Task: estimate the ML-r2SCAN with HSE06 band edges result for a film of TiPt<sub>3</sub> on O-terminated diamond(110) (remark: this method failed a lab check).
Answer: n-type Schottky barrier height 3.6 eV

Q: What does ML-r2SCAN with HSE06 band edges give for TiOs on Si(110) (remark: this method failed a lab check)?
A: The n-type Schottky barrier height is 0.4 eV.

Task: estimate the ML-r2SCAN with HSE06 band edges result for a film of NiB on AlSb(110) (remark: this method failed a lab check).
Answer: n-type Schottky barrier height 0.8 eV

Q: What does ML-r2SCAN with HSE06 band edges give for a film of AuGa on diamond(111) (remark: this method failed a lab check)?
A: The n-type Schottky barrier height is 4.3 eV.

Task: estimate the ML-r2SCAN with HSE06 band edges result for VRh3 on H-terminated diamond(001) (remark: this method failed a lab check).
Answer: n-type Schottky barrier height 4.6 eV

Q: What does ML-r2SCAN with HSE06 band edges give for a film of HfPt<sub>3</sub> on AlN(000-1) (remark: this method failed a lab check)?
A: The n-type Schottky barrier height is 2.7 eV.

Q: What does ML-r2SCAN with HSE06 band edges give for Cr3Ga on InAs(110) (remark: this method failed a lab check)?
A: The n-type Schottky barrier height is -0.5 eV.

Q: What does ML-r2SCAN with HSE06 band edges give for a film of V<sub>2</sub>C on AlGaN<sub>2</sub>(10-10) (remark: this method failed a lab check)?
A: The n-type Schottky barrier height is 1.5 eV.

Task: estimate the ML-r2SCAN with HSE06 band edges result for ScIr on InGaP2(110) (remark: this method failed a lab check).
Answer: n-type Schottky barrier height 0.7 eV

Q: What does ML-r2SCAN with HSE06 band edges give for RhSn2 on BeTe(110) (remark: this method failed a lab check)?
A: The n-type Schottky barrier height is 1.8 eV.

Q: What does ML-r2SCAN with HSE06 band edges give for a film of YIn<sub>3</sub> on Si(001), with Y segregation (remark: this method failed a lab check)?
A: The n-type Schottky barrier height is 0.2 eV.

Task: estimate the ML-r2SCAN with HSE06 band edges result for a film of ZrVSi on ZnO(0001) (remark: this method failed a lab check).
Answer: n-type Schottky barrier height -0.8 eV

Q: What does ML-r2SCAN with HSE06 band edges give for Ti5Ge3 on Ge(110) (remark: this method failed a lab check)?
A: The n-type Schottky barrier height is 0.5 eV.

Q: What does ML-r2SCAN with HSE06 band edges give for a film of V<sub>2</sub>Ga<sub>5</sub> on c-BN(110) (remark: this method failed a lab check)?
A: The n-type Schottky barrier height is 2.9 eV.

Task: estimate the ML-r2SCAN with HSE06 band edges result for a film of VCoSi on diamond(001) (remark: this method failed a lab check).
Answer: n-type Schottky barrier height 4.0 eV

Task: estimate the ML-r2SCAN with HSE06 band edges result for a film of NbPd<sub>3</sub> on Si(110) (remark: this method failed a lab check).
Answer: n-type Schottky barrier height 0.6 eV